Surrogate-model predictions

Task: estimate the ML-estimated HSE06 result for W_Hf-Cu_i in monoclinic HfO2 (remark: shallow levels aren't counted).
Answer: ε(+3/+2) − Ev 2.59 eV